# A fitted model's guesses for real and hypothetical materials (not calculations)

[ML-r2SCAN+rVV10 shifted to the HSE06 gap] C4H4BrCsN2O3 (P2_1/c): α_direct at λ = 589 nm = 0.0 per μm
[ML-r2SCAN+U+rVV10 shifted to the HSE06 gap] KMgVCl6 (C2): α_direct at λ = 589 nm = 0.0 per μm
[ML-r2SCAN+rVV10 shifted to the HSE06 gap] B11H13N5 (P-1): α_direct at λ = 589 nm = 0.0 per μm
[ML-r2SCAN+U+rVV10 shifted to the HSE06 gap] CdBrCl (Pbcn): α_direct at λ = 589 nm = 0.0 per μm